Machine-learning estimates:

Crystal	Symmetry	Method	Effective mass of a hole (m*h) [mₑ]
KLuP4O12	Pmma	ML-r2SCAN meta-GGA	8.9
Zn3Ti2O7	Cmc21	ML-r2SCAN meta-GGA	3.16